# ML estimates for known or invented materials (not simulated directly)

Calculations on tetragonal Ga₁₂FeNi₁₅Rh₂ in I-42m with ML-DFT-r2SCAN (remark: without LO-TO splitting) yield a highest optical phonon frequency at Γ of 283 1/cm.
With ML-r2SCAN+rVV10 with HSE06 band edges, we obtain for Zn(0001) in contact with WO₃(010) a φ_Bn of 0.12 eV.
With ML-r2SCAN+rVV10, we obtain for the (103) surface plane of tetragonal ordered In₀.₂₅Ga₀.₇₅Sb in I-42m a specific surface energy of 0.69 J/m².
Calculations on the Ag self-interstitial (Agᵢ) in rhombohedral silver bismuth selenide (AgBiSe₂) in R-3m with ML-r2SCAN with HSE06 band edges (remark: further charges may be stable) yield a (+/0) level relative to the valence band maximum of 0.69 eV.